# A fitted model's guesses for known or invented materials

Task: estimate the ML-r²SCAN+rVV10 with HSE06 band edges result for a S substitutional on P in SiP in Cmc21 (defect formation energy minimized over growth conditions) (remark: further charges may be stable).
Answer: formation energy with Fermi level at valence band top (charge 0) 1.57 eV

Q: What does ML-r²SCAN+rVV10 with HSE06 band edges give for a Co substitutional on W in ordered W0.5Mo0.5S2 in P-6m2 (defect formation energy minimized over growth conditions) (remark: further charges may be stable)?
A: The formation energy with Fermi level at valence band top (charge 0) is 2.65 eV.

Q: What does ML-r²SCAN+rVV10 with HSE06 band edges give for a Sr vacancy in SrAgScS3 in P21/m (defect formation energy minimized over growth conditions) (remark: further charges may be stable)?
A: The formation energy with Fermi level at valence band top (charge 0) is 1.65 eV.

Task: estimate the ML-r²SCAN with HSE06 band edges result for an As substitutional on Se in RhSbSe in P213 (defect formation energy minimized over growth conditions) (remark: further charges may be stable).
Answer: formation energy with Fermi level at valence band top (charge 0) 1.05 eV

Task: estimate the ML-r²SCAN with HSE06 band edges result for Sn on Bi's site in SrBiBS4 in C2/m (in the growth that favours it most) (remark: further charges may be stable).
Answer: formation energy with Fermi level at valence band top (charge 0) 0.71 eV

Q: What does ML-r²SCAN+rVV10 with HSE06 band edges give for an interstitial H atom in NaSiSe3 in P-1 (defect formation energy minimized over growth conditions) (remark: further charges may be stable)?
A: The formation energy with Fermi level at valence band top (charge 0) is 1.78 eV.

Q: What does ML-r²SCAN with HSE06 band edges give for Te on Sb's site in La3SbO3 in C2/m (in the growth that favours it most) (remark: further charges may be stable)?
A: The formation energy with Fermi level at valence band top (charge 0) is 0.58 eV.

Q: What does ML-r²SCAN with HSE06 band edges give for a Mg substitutional on Ga in GaAs in F-43m (defect formation energy minimized over growth conditions) (remark: further charges may be stable)?
A: The formation energy with Fermi level at valence band top (charge 0) is 1.01 eV.